Machine-learning estimates, not calculations

When In on Hf's site next to La on Hf's site in monoclinic HfO2 (space group P21/c) is calculated with estimated HSE06, the binding energy (In$_{Hf}^{×}$ + La$_{Hf}^{×}$ → (In$_{Hf}$–La$_{Hf}$)$^{×}$, energy released on pairing) is 1.25 eV.

When O$_{Zr}$-Sc$_{Zr}$ in baddeleyite (ZrO$_{2}$) is calculated with ML-estimated HSE06, the binding energy (O$_{Zr}$′′′ + Sc$_{Zr}$′ → (O$_{Zr}$–Sc$_{Zr}$)′′′′, energy released on pairing) is -0.15 eV.

When Si on the O site next to a vanadium interstitial in corundum (Al$_{2}$O$_{3}$) is calculated with ML-HSE06, the binding energy (Si$_{O}^{×}$ + vanadium$_{i}^{••}$ → (Si$_{O}$–vanadium$_{i}$)$^{••}$, energy released on pairing) is 1.81 eV.

When V$_{Si}$-Co$_{i}$ in 4H-SiC (space group P6$_{3}$mc) is calculated with ML-predicted HSE06, the binding energy (V$_{Si}^{×}$ + Co$_{i}^{•}$ → (V$_{Si}$–Co$_{i}$)$^{•}$, energy released on pairing) is 3.02 eV.